Estimates from a network trained on simulations for real and hypothetical materials (not calculations).

compound  space group  method  result
Nb2O9SnSr3  P-3m1  ML-r2SCAN with spin–orbit coupling  spin-splitting parameter α of the conduction band 0.000 eV Å
YNiGa5  P4/mmm  ML-r2SCAN meta-GGA  DOS(EF) 0.34 per eV per atom